Machine-learning estimates, not calculations

Formula, Space group, Case, Functional, Result
"zircon, ZrSiO4", -, single C atom replacing O and B at a site normally held by Zr on neighbouring sites, ML-estimated HSE06, binding energy of the +5 complex 4.78 eV
InGaZnO4, P2/m, "B_Ga-Hf_In complex, an ordered alloy", estimated HSE06, binding energy for all-neutral constituents 0.11 eV
monoclinic ZrO2, P21/c, N on O's site next to P on Zr's site, estimated HSE06, fixed-charge binding energy (q = +5) 1.18 eV
4H-SiC, P63mc, Ti at a site normally held by Si and Ga at a site normally held by C on neighbouring sites, ML-estimated HSE06, binding energy (positive if they attract) (Ga_C(+1) + Ti_Si(0) → Ga_C–Ti_Si(+1)) 0.74 eV
monoclinic HfO2, -, one As atom in place of a host Hf atom with F at a site normally held by O as its nearest neighbour, ML-estimated HSE06, binding energy of the complex formed via As_Hf(-3) + F_O(-1) → As_Hf–F_O(-4) 1.55 eV
zinc-blende SiGe, F-43m, "O substituting for Ge as a nearest neighbour of P at a site normally held by Si, an ordered alloy", ML-HSE06, binding energy (positive if they attract) (O_Ge(-1) + P_Si(+1) → O_Ge–P_Si(0)) 1.33 eV
HfZrO4, Pc, "complex of strontium substituting for hafnium and tungsten in place of one hafnium atom, an ordered alloy", ML-estimated HSE06, "energy lowering upon pairing, Sr_Hf(-2) + W_Hf(0) → Sr_Hf–W_Hf(-2) 0.12 eV"
ZB GaAs, -, 1NN complex of the Li_i defect with Lu substituting for Ga, surrogate HSE06, binding energy of the +1 complex 0.09 eV
cubic Y2O3, Ia-3, Ba on the Y site paired with Na substituting for Y, surrogate HSE06, energy gain upon Ba_Y(-1) + Na_Y(0) → Ba_Y–Na_Y(-1) 0.88 eV
bixbyite In2O3, Ia-3, Cl at a site normally held by O next to an interstitial Na atom, estimated HSE06, defect-pair binding energy for Cl_O(+1) + Na_i(+1) → Cl_O–Na_i(+2) -0.29 eV
wurtzite GaN, P63mc, complex of a S_N substitution and interstitial Li, ML-predicted HSE06, binding energy (positive if they attract) (S_N(+1) + Li_i(+1) → S_N–Li_i(+2)) -0.42 eV
w-AlN, -, substitutional Be on the Al site in the first coordination shell of the Ba_Al substitutional defect, ML-estimated HSE06, complex binding energy with E_F at the valence band's top 1.25 eV
bulk 2H-MoS2, -, Li_Mo-Na_i complex, ML-HSE06, binding energy evaluated at the valence band's top 0.62 eV
zinc-blende InP, -, substitutional Mo on the In site directly beside a single Ta atom replacing In, surrogate HSE06, binding energy (Fermi level at the conduction band's bottom) 0.45 eV
silicon, -, nearest-neighbor pair of a F_i interstitial and Se in place of one Si atom, ML-estimated HSE06, defect-pair binding energy for Se_Si(+1) + F_i(-1) → Se_Si–F_i(0) 1.09 eV
alpha-quartz SiO2, P3221, F occupying one O site with O on the Si sublattice as its nearest neighbour, surrogate HSE06, pair binding energy (F_O(+1) + O_Si(-2) → F_O–O_Si(-1)) 5.99 eV
θ-Al2O3, C2/m, complex of a single Cd atom replacing Al and substitutional Ca on the Al site at nearest-neighbour separation, ML-HSE06, binding energy when E_F lies at the conduction band's bottom -0.5 eV
BN, F-43m, nearest-neighbour configuration of Y substituting for B and the C_i defect, ML-estimated HSE06, binding energy when E_F lies at the valence band's top 0.91 eV
A-type La2O3, -, nearest-neighbor pair of Sr in place of one La atom and Ga at an O site, estimated HSE06, neutral-state association energy 3.02 eV
β-Si3N4, -, Sc occupying one Si site paired with the Ca-on-Si substitution at nearest-neighbour distance, ML-predicted HSE06, binding energy (positive if they attract) (Ca_Si(0) + Sc_Si(0) → Ca_Si–Sc_Si(0)) 0.91 eV
cubic CdTe, -, nearest-neighbor pair of substitutional Sn on the Cd sublattice and Na substituting for Cd, ML-predicted HSE06, defect-pair binding energy for Na_Cd(-1) + Sn_Cd(0) → Na_Cd–Sn_Cd(-1) 0.12 eV
hexagonal GeO2, -, calcium at a germanium site paired with a vacant germanium site, estimated HSE06, reaction energy gain for Ca_Ge(0) + v_Ge(0) → Ca_Ge–v_Ge(0) 3.5 eV
zinc-blende gallium(III) phosphide, #216, complex of interstitial vanadium and Nb at the Ga position, surrogate HSE06, complex binding energy for neutral pair from neutral constituents (> 0 is attractive) 0.88 eV